According to ML-r²SCAN, a neutral vacancy on the silicon sublattice in orthorhombic Ru2AsSi2 (space group Cmmm, orthorhombic) (Si-rich) has a formation enthalpy of 1.0 eV.
According to ML-r2SCAN+rVV10, a neutral vacancy on the zinc sublattice in cubic HgZn3Se4 (space group P-43m, cubic) (Zn-rich) has a formation enthalpy of 3.3 eV.